Output of a DFT surrogate for real and hypothetical materials:

ML-r2SCAN run on CoTa deposited on a-SiO2 (remark: a learned potential made the glass; this method failed a lab check) finished: effective work function (EWF) = 4.02 eV
an ML model of a dielectric-dependent hybrid + spin-orbit coupling run on β-Ga1.25Al0.75O3/β-AlGaO3 interface, pseudomorphic on β-Al2O3(010) (remark: this method failed a lab check) finished: hole barrier from β-Al0.75Ga1.25O3 into β-AlGaO3 = 0.04 eV
an ML model of the study of a defect (r²SCAN+rVV10, against HSE06's band edges, with one trapped carrier's self-interaction removed) run on Mg2TeSe [R3m], P on Se's site (remark: further charges may be stable) finished: ΔH_f of the defect at E_F = E_VBM + E_g/2 in its most favorable growth limit = 0.64 eV
ML-r²SCAN+rVV10 run on Fm-3m SrCl2(111) on F-43m ZnS(111)A (remark: this method failed a lab check) finished: work of separation (WoS) = 0.53 J m⁻²
ML-r2SCAN run on Ag10CaK [Pmmm] finished: Drude plasma frequency calculated with r2SCAN = 5.84 eV
ML-r²SCAN+rVV10 with HSE06 band edges run on PtTe–1L WSSe (Se side down) interface (remark: this method failed a lab check) finished: n-type Schottky barrier = 1.44 eV
ML-r²SCAN+rVV10 with HSE06 band edges run on lanthanum hafnate (110)/Ba2ZnO3 (001) junction finished: hole barrier from La2Hf2O7 into Ba2ZnO3 = -0.59 eV
ML-r²SCAN+U run on AuGaO7Zr2 [P2/c], at 300 K finished: isotope-pure lattice thermal conductivity (LTC) = 5.5 W/(m K)